Surrogate-model predictions

[estimated r2SCAN+rVV10] P4₂/mnm ruthenium dioxide (101)/Fd-3m LiZn(111) interface: work of separation = 2.2 J/m²
[estimated r2SCAN+rVV10] Pnma dinickel germanide (101)/Fm-3m Co₂FeSi(110) interface: work of separation = 3.67 J/m²